Machine-learning estimates, not calculations

Crystal, Theory, Remark, Work of separation [J/m²]
SrTa₂O₆(100) [Pnma] with a ZnGeN₂(010) [Pna2₁] overlayer, surrogate r2SCAN+rVV10, -, 0.99
ScRh₃(111) [Pm3̄m] with a FeSn(0001) [P6/mmm] overlayer, surrogate r2SCAN+rVV10, -, 4.17
MoSe₂(0001) [P6₃/mmc] with a Li(111) [Im3̄m] overlayer, surrogate r2SCAN+rVV10, this method failed a lab check: work of separation, 0.92
I4/mmm NbPd3(112) on P-3m1 Ta2C(01-11), surrogate r2SCAN+rVV10, -, 3.89
CuAlO₂(011̄2) [R3̄m] with a Mn₂Au(110) [I4/mmm] overlayer, surrogate r2SCAN+rVV10, this method failed a lab check: work of separation, 1.03
GaSe(0001) [P6₃/mmc] with a CsICl₂(011̄2) [R3̄m] overlayer, surrogate r2SCAN+rVV10, -, 0.16
Ca₄Bi₂O(001) [I4/mmm] with an Ag₃PS₄(100) [Pmn2₁] overlayer, surrogate r2SCAN+rVV10, -, 0.85
Be(101̄0) [P6₃/mmc] with a LaMg₃(110) [Fm3̄m] overlayer, surrogate r2SCAN+rVV10, -, 2.37